Neural-network predictions for materials that may not exist (not first-principles results):

tetragonal Ge7NiZn8Zr48 (space group No. 139)
functional: ML-r²SCAN
interband part of Im ε(ω) at a photon energy of 0.5 eV: 97

V2RhS6 (space group C2/m)
functional: ML-r2SCAN+rVV10
interband part of Im ε(ω) at a photon energy of 0.5 eV: 14.9

tetragonal AlInSc6 (space group No. 123)
functional: ML-r²SCAN
interband part of Im ε(ω) at a photon energy of 0.5 eV: 44.3

tetragonal Pt4Ti3 (space group No. 139)
functional: ML-r²SCAN
interband part of Im ε(ω) at a photon energy of 0.5 eV: 48

LiVS2 (space group I-42d)
functional: ML-r²SCAN
interband part of Im ε(ω) at a photon energy of 0.5 eV: 9.6

orthorhombic MoS8Ta3 (space group No. 28)
functional: ML-r2SCAN+rVV10
interband part of Im ε(ω) at a photon energy of 0.5 eV: 5.6

PdCu3Zn6 (space group P21/m)
functional: ML-r²SCAN
interband part of Im ε(ω) at a photon energy of 0.5 eV: 99

cubic AlCuNiPd (space group No. 216)
functional: ML-r²SCAN
interband part of Im ε(ω) at a photon energy of 0.5 eV: 23.4

monoclinic As2LaP (space group No. 6)
functional: ML-r²SCAN
interband part of Im ε(ω) at a photon energy of 0.5 eV: 5.8

orthorhombic Ca2Co5Er3Ge10 (space group No. 44)
functional: ML-r²SCAN
interband part of Im ε(ω) at a photon energy of 0.5 eV: 52

monoclinic Ca3Cu4In4 (space group No. 12)
functional: ML-r²SCAN
interband part of Im ε(ω) at a photon energy of 0.5 eV: 79

orthorhombic Ca3In9Pd2 (space group No. 71)
functional: ML-r²SCAN
interband part of Im ε(ω) at a photon energy of 0.5 eV: 55

tetragonal AlRhTe2 (space group No. 123)
functional: ML-r²SCAN
interband part of Im ε(ω) at a photon energy of 0.5 eV: 21.7

hexagonal Ir3SrZn2 (space group No. 191)
functional: ML-r²SCAN
interband part of Im ε(ω) at a photon energy of 0.5 eV: 70

tetragonal Ge12Ir4LaNi4Sc (space group No. 121)
functional: ML-r²SCAN
interband part of Im ε(ω) at a photon energy of 0.5 eV: 39.0

tetragonal BeSb4Sc2 (space group No. 115)
functional: ML-r²SCAN
interband part of Im ε(ω) at a photon energy of 0.5 eV: 34.3